Surrogate-model predictions

wurtzite GaN, Ni substituting for Ga beside Al at a Ga site | surrogate HSE06 (remark: shallow levels aren't counted) | ε(0/-1) above the valence band maximum 0.93 eV